Machine-learning estimates, not calculations

Within surrogate HSE06, Cd on Al's site next to a vacancy of O in alpha-Al2O3 (remark: shallow levels aren't counted) is found to have a position of the 0/-1 level above the VBM of 4.1 eV.